Machine-learning estimates, not calculations

Compound, Symmetry, Case, Functional, Remark, Result
hexagonal La2O3, P-3m1, one Mn atom in place of a host La atom paired with one C atom in an interstitial position at nearest-neighbour distance, ML-HSE06, shallow levels aren't counted, transition level above valence band (-2/-3) 4.05 eV
garnet Y3Al5O12, -, Cl_O with a neighbouring V_O in charge state +3, ML-predicted HSE06, -, migration barrier 1.8 eV
α-quartz GeO2, -, substitutional F on the O site paired with one Ba atom in place of a host Ge atom at nearest-neighbour distance, ML-HSE06, shallow levels aren't counted, "+1/0 level, VBM-referenced 1.67 eV"
"Hf0.5Zr0.5O2 in hafnia's polar orthorhombic form, with Hf and Zr in alternate (001) planes", -, interstitially diffusing Cu [+1], surrogate r2SCAN, -, migration barrier 1.14 eV
zinc-blende ZnS, F-43m, substitutional P on the Zn sublattice beside substitutional La on the Zn sublattice, ML-HSE06, shallow levels aren't counted, thermodynamic charge transition level (+2/0) from the valence band 1.87 eV
2H-MoS2, -, V_Mo defect next to Zn on the Mo sublattice, ML-predicted HSE06, -, pair binding energy at total charge -1 1.62 eV
wurtzite BeO, P63mc, Ba_Be-Li_Be complex, ML-predicted HSE06, shallow levels aren't counted, "-1/-3 level, VBM-referenced 9.16 eV"
zinc-blende CdTe, F-43m, Be_Cd-P_Cd pair, estimated HSE06, -, binding energy for Be_Cd(0) + P_Cd(-1) → Be_Cd–P_Cd(-1) 0.1 eV